At the ML-r²SCAN+rVV10 level, a-ScGeAsSe (atomic ratio Sc:Ge:As:Se = 49:9:29:13) (remark: a learned potential made the glass) shows an energy of formation of -1.18 eV per atom.
At the ML-r²SCAN+rVV10 level, a-SnInGeSe (atomic ratio Sn:In:Ge:Se = 7:6:9:78) (remark: a learned potential made the glass) shows an energy of formation of -0.16 eV per atom.
According to ML-r²SCAN+rVV10, a-Si–B–Ba–O–N (25.5 at.% Si, 10.6 at.% B, 6.4 at.% Ba, 25.9 at.% O and 31.6 at.% N) (remark: a learned potential made the glass) has an energy of formation of -1.87 eV per atom.
According to ML-r²SCAN+rVV10, amorphous As39Ge27Te34 (remark: a learned potential made the glass) has an energy of formation of 0.09 eV per atom.
At the ML-r²SCAN+rVV10 level, amorphous Ti46Hf25Zr20Mg9 oxide (remark: a learned potential made the glass) shows an energy of formation of -3.47 eV per atom.
According to ML-r²SCAN+rVV10, a-Hf–Si–Sc–O–N (13.1 at.% Hf, 13.1 at.% Si, 10.2 at.% Sc, 55.3 at.% O and 8.3 at.% N) (remark: a learned potential made the glass) has an energy of formation of -3.19 eV per atom.
At the ML-r²SCAN+rVV10 level, a-Si13Ta9.5Zr9.2O68.3 (remark: a learned potential made the glass) shows an energy of formation of -3.15 eV per atom.
At the ML-r²SCAN+rVV10 level, a-Hf23.9Ta6.5Ti1.9O67.7 (remark: a learned potential made the glass) shows an energy of formation of -3.55 eV per atom.
At the ML-r²SCAN+rVV10 level, amorphous C59Si35H6 at 2.605 g/cm³ (remark: a learned potential made the glass) shows an energy of formation of 0.37 eV per atom.
At the ML-r²SCAN+rVV10 level, a-SiSeS (atomic ratio Si:Se:S = 6:51:43) (remark: a learned potential made the glass) shows an energy of formation of 0.00 eV per atom.
According to ML-r²SCAN+rVV10, a-Ta15.2Al9Ti8.1O67.7 (remark: a learned potential made the glass) has an energy of formation of -3.13 eV per atom.
According to ML-r²SCAN+rVV10, amorphous Hf50Zn35Al15 oxynitride with 6% N (remark: a learned potential made the glass) has an energy of formation of -2.95 eV per atom.